These calculated values have been blurred a little, so none is exact.

Using approximate r2SCAN, we find that the change in ΔE_v and ΔE_c (Si0.5Ge0.5 − Ge) for Sn substituting for Ge or Si at the interface between Si0.5Ge0.5 and the Ge(001) substrate (sheet concentration of 0.78×10¹⁴ atoms/cm²) (remark: the alloy is an ordered stand-in) is about 0.0 eV.
[approximate HSE06 + spin-orbit coupling] The CBO (Ge relative to Al0.5625Ga0.4375As0.6875P0.3125) for the junction between Al0.5625Ga0.4375As0.6875P0.3125 and Ge, coherently strained to (110)-oriented Ge (remark: this method failed a lab check: barrier for electrons) is -0.3 eV.
Question: For the Zn_Al-O_N complex in wurtzite AlN, what is the relative energy of the most stable configuration found at 4.37 Å separation (q = 0, closest pair set to zero) in approximate r2SCAN? Answer: 0.62 eV.
Modelling P_i diffusion in rhombohedral LiTaO3 (R3c, q=+5) (remark: In r2SCAN a form with the displaced host atom further from the guest, or the host further rearranged, lies up to 1.1 eV below the lowest compact form; The lowest form's or the saddle's largest moves, in the smaller cell and then in HSE06, add up to over 0.8 Å, so HSE06's value is less sure) with approximate HSE06, one finds that the barrier to long-range migration in three dimensions is about 3.2 eV.
Next is Al_i diffusion in wurtzite GaN (P63mc, q=+1), where approximate r2SCAN puts the (0 0 1) in-plane migration barrier at 1.43 eV.
Applied to the Si0.5Ge0.5/Si(001) heterojunction with B on an interfacial Ge or Si site (sheet concentration of 1.69×10¹⁴ atoms/cm²) (remark: the alloy is an ordered stand-in), approximate HSE06 gives the partitioning energy (bulk Si0.5Ge0.5 minus bulk Si) as -0.1 eV.
For Ge on (110) Si with Pb substitution for either Ge or Si at the interface (sheet concentration of 1.59×10¹⁴ atoms/cm²), the approximate r2SCAN shift in the band lineup of Ge with respect to Si is -0.02 eV.
The entry for 1L-W0.5Mo0.5S2/1L-MoTeSe records the approximate r²SCAN+rVV10 with HSE06 band edges CBO (Mo0.5W0.5S2 relative to MoTeSe) as about 0.3 eV.
Entry for the V_Si-Se_Si complex in c-Si: approximate HSE06 association energy (positive if bound) for neutral defects = about 2.7 eV.
[approximate r²SCAN with hybrid band edges] The conduction band offset (CBO, barrier for electrons) for amorphous Zn0.6Sc0.4O1.2 in contact with GaN (remark: a learned potential made the glass; this method failed a lab check: barrier for electrons) is 0.64 eV.
The VBO (Ca4P2O relative to TiO2) that approximate r²SCAN+rVV10 with HSE06 band edges assigns to the anti-K2NiF4-type Ca4P2O (001)/TiO2 (100) (P42/mnm) heterointerface is about 2.90 eV.
For the Al0.25Ga0.75N/GaN(0001) interface, approximate r2SCAN gives the VBO (Al0.25Ga0.75N relative to GaN) as -0.3 eV.
The association energy (positive if bound) for neutral defects obtained with approximate HSE06 for C on B's site next to Mg on B's site in h-BN (P63/mmc) is about 3.54 eV.
With approximate r2SCAN, the (+5/+1) defect level above the top of the valence band for the Si_Ga-C_O complex in monoclinic Ga2O3 (remark: C_O–Si_Ga(+5) may not be converged) is 1.46 eV.
System: diffusion of the Ge_Pt-V_Pt complex in fcc Pt (Fm-3m); functional: approximate r2SCAN; vacancy formation energy (E_vf): 0.43 eV.
Property: barrier to long-range migration in three dimensions; system: Zn_i diffusion in rock-salt MgO (Fm-3m, q=+2); approximate r2SCAN value: about 1.19 eV.
